Approximate values from a learned model for materials that may not exist

With ML-DFT (PBEsol), we obtain for BaSrCaWO<sub>6</sub> (space group F-43m) a bulk modulus of 123 GPa.

With ML-r²SCAN+rVV10, we obtain for SiO<sub>2</sub>–ZrO<sub>2</sub>–SnO<sub>2</sub> glass (52 mol% SiO<sub>2</sub>, 25 mol% ZrO<sub>2</sub>, 23 mol% SnO<sub>2</sub>) (remark: a learned potential made the glass) a formation energy of -2.80 eV/atom.

Calculations on SiBr<sub>3</sub>Cl(02-27) (space group R3) with ML-r²SCAN+rVV10 yield a surface energy of 0.08 J/m².

Calculations on cadmium aluminum oxide(100) (space group Pnma) with ML-DFT (r2SCAN) yield an adsorption energy of H by r2SCAN of -0.27 eV.

With ML-HSE06 with spin–orbit coupling, we obtain for the InP/In<sub>0.3125</sub>Ga<sub>0.6875</sub>As heterojunction (substrate: GaP(001)) (remark: this method failed a lab check) a hole barrier from the first layer into the second of -0.45 eV.

Calculations on Co<sub>13</sub>Ge<sub>3</sub> (space group Cmcm) with ML-DFT (r2SCAN) yield a shear modulus of 72 GPa.

With ML-r²SCAN+rVV10, we obtain for Rb<sub>3</sub>KCdCl<sub>6</sub>(11-20) (space group R-3c) (from the bulk band edges) an ionization potential of 6.04 eV.

Calculations on a film of TaIr<sub>3</sub>(111) [Pm-3m] on SrCaSi(001) [Pnma] with ML-r²SCAN+rVV10 with HSE06 band edges (remark: this method failed a lab check) yield an electron barrier of 0.45 eV.